Values estimated by a neural network for materials that may not exist (not first-principles results):

Calculations on CaN5Ti6 (Cmmm) with ML-r²SCAN yield an elastic stiffness C44 of 105 GPa. With ML-r2SCAN+rVV10, we obtain for Fr5SeTe2 (P3112) an elastic stiffness C44 of 7 GPa. Calculations on Cu4Hf3Sc (R-3m) with ML-r²SCAN yield an elastic stiffness C44 of 43 GPa. With ML-r²SCAN, we obtain for CoRuSr3 (P21/m) an elastic stiffness C44 of 15 GPa. With ML-r²SCAN, we obtain for SmAu2In (Fm-3m) an elastic stiffness C44 of 25 GPa. Calculations on AsCrKO6 (P312) with ML-r²SCAN yield an elastic stiffness C44 of 15 GPa. With ML-r²SCAN, we obtain for Ag3Au2La6Ta (Cmmm) an elastic stiffness C44 of 20 GPa. Calculations on Pd28Si10Sn (Pm-3m) with ML-r²SCAN yield an elastic stiffness C44 of 65 GPa. Calculations on Gd8Au2C3N3 (P6/mmm) with ML-r²SCAN yield an elastic stiffness C44 of 52 GPa. Calculations on Ca2Sr3Zn2 (C2/m) with ML-r²SCAN yield an elastic stiffness C44 of 12 GPa. Calculations on Nd2O4Sr (Pnma) with ML-r²SCAN yield an elastic stiffness C44 of 48 GPa. With ML-r²SCAN, we obtain for Al5Co16Cu7Pt7 (Pm-3m) an elastic stiffness C44 of 122 GPa. Calculations on RbBa (P-6m2) with ML-r2SCAN+rVV10 and r2SCAN yield an elastic stiffness C44 of 3 GPa. With ML-r²SCAN, we obtain for Al3La (Pm-3m) an elastic stiffness C44 of 61 GPa. With ML-r²SCAN, we obtain for V10Mn (I222) an elastic stiffness C44 of 27 GPa. With ML-r2SCAN+U, we obtain for Hf2O9Sr3V (C2/m) an elastic stiffness C44 of 98 GPa. Calculations on Ca2NiSr6 (C2/m) with ML-r²SCAN yield an elastic stiffness C44 of 9 GPa. Calculations on C4Sc3Si4Ta2Zr6 (Cm) with ML-r²SCAN yield an elastic stiffness C44 of 110 GPa. With ML-r2SCAN+rVV10, we obtain for Ba9Ra3In4As12 (Pnma) an elastic stiffness C44 of 21 GPa. With ML-r²SCAN, we obtain for AlC2Hf4O (P-6m2) an elastic stiffness C44 of 130 GPa. With ML-r²SCAN, we obtain for GeMg6Sn2 (P4/mmm) an elastic stiffness C44 of 34 GPa. With ML-r²SCAN, we obtain for IrRhS4 (P21/c) an elastic stiffness C44 of 88 GPa. With ML-r²SCAN, we obtain for BaCe2MnSe5 (I4/mcm) an elastic stiffness C44 of 26 GPa. Calculations on Sr2Te4Ti (P21/m) with ML-r2SCAN+rVV10 yield an elastic stiffness C44 of 12 GPa.